Approximate values from a learned model for materials that may not exist

crystal & space group & system & method & VBM depth below vacuum [eV] \\
\hline
Ca(SH)I(10$\bar{1}$0) surface & P6$_3$mc, No. 186 & - & ML-DFT (r2SCAN) & 6.45 \\
K10MnWN6 & Imm2 & (010) surface & ML-DFT (r2SCAN) & 1.80 \\
MgO$_3$(001) surface & I4$_1$/amd, No. 141 & - & ML-DFT (r2SCAN) & 5.85 \\
AlLaO$_3$(100) surface & C2/c, No. 15 & - & ML-DFT (r2SCAN) & 5.62 \\
Rb$_2$BeH$_4$(013) surface & Pnma, No. 62 & - & ML-DFT (r2SCAN) & 4.78 \\
TlAs$_4$O$_6$Br(10$\bar{1}$2) surface & P6/mmm, No. 191 & - & ML-r2SCAN+rVV10 & 5.87 \\
PbCN$_2$(0001) surface & R$\bar{3}$m, No. 166 & - & ML-r2SCAN+rVV10 & 4.54 \\
B$_2$SeS$_2$(100) surface & P2$_1$/c, No. 14 & - & ML-r2SCAN+rVV10 & 6.04 \\